Values estimated by a neural network for materials that may not exist (not simulated directly).

Calculations on Cd₃SiSe₂S₂ (P3̄m1, no. 164) with ML-HSE06 yield an estimated minimum direct band gap of 1.50 eV.

Calculations on BiBaBS₄ (P1̄, no. 2) with ML-HSE06 yield an estimated minimum direct band gap of 2.92 eV.